Approximate values: calculated results with some random noise added.

Based on approximate DFT-r2SCAN, the metastable (0/−) CTL above the VBM for a substitutional C impurity at the N site paired with interstitial F in hexagonal gallium mononitride (remark: C_N–F_i can rearrange into a lower defect) is estimated at about 1.7 eV.
The predicted metastable (2+/+) CTL above the VBM for a substitutional F impurity at the O site paired with the Sr vacancy in tetragonal strontium titanium oxide (I4/mcm) (remark: sensitive to the host's soft mode; the perfect host can distort, which the reference lacks; the host may rearrange around F_O–v_Sr(+2); a lower state of F_O–v_Sr(+2) may be missing), using approximate DFT-r2SCAN, is about 0.74 eV.
The approximate DFT-HSE06 metastable (+/0) CTL above the VBM for a substitutional Ga impurity at the Al site paired with interstitial H in 2H-aluminium nitride is 3.8 eV.
According to approximate DFT-r2SCAN, the metastable (4−/5−) CTL above the VBM for F on O's site next to Si on La's site in hexagonal La2O3 (P-3m1) (remark: some electrons of F_O–Si_La(-5) may be the host's own; F_O–Si_La(-5) may not be converged; the host may rearrange around F_O–Si_La(-5)) equals about 3.65 eV.
